Surrogate-model predictions

CrCl3(0001) (R-3) with a ZrTe2(0001) (P-3m1) overlayer; ML-r2SCAN+rVV10 (remark: this method failed a lab check: work of separation); W_sep 0.22 J/m^2
ScAl3(111) (Pm-3m) with a Pb(100) (Fm-3m) overlayer; ML-r2SCAN+rVV10; W_sep 1.34 J/m^2